Estimates for ideal, clean interfaces

Crystal  Theory  Remark  Interfacial work of separation [J/m²]
TiSi₂(010) [Fddd]/tetragonal CuAl₂(110) stack  estimated r2SCAN+rVV10  -  2.68
hexagonal TiB₂(0001)/cubic Cu₃TaS₄(110) stack  estimated r2SCAN+rVV10  this method failed a lab check: work of separation  2.84
orthorhombic ZnGeN₂(010)/hexagonal ZnO(112̄0) stack  estimated r2SCAN+rVV10  -  3.21
hexagonal HfB₂(0001)/orthorhombic NiSi(001) stack  estimated r2SCAN+rVV10  -  4.43
cubic La₂Hf₂O₇(110)/cubic ScPtSb(110) stack  estimated r2SCAN+rVV10  -  0.93
tetragonal Na₂HgO₂(110)/orthorhombic Si₂CN₄(100) stack  estimated r2SCAN+rVV10  -  1.67
R-3m Pt3Te4(0001) on Pm-3m AuZn(110)  estimated r2SCAN+rVV10  -  0.91
orthorhombic La₃TaO₇(001)/tetragonal ZnGeP₂(110) stack  estimated r2SCAN+rVV10  -  1.34
P63/mmc Ti2AlN(0001) on Cmmm BiTi8O7(010)  estimated r2SCAN+rVV10  -  3.34
CrB-type TaB(010)/cubic HfN(100) stack  estimated r2SCAN+rVV10  -  6.06
cubic AlAs(110)/orthorhombic Sc₂Se₃(001) stack  estimated r2SCAN+rVV10  -  1.24
rhombohedral SmSI(0001)/hexagonal PrBr₃(101̄0) stack  estimated r2SCAN+rVV10  -  0.21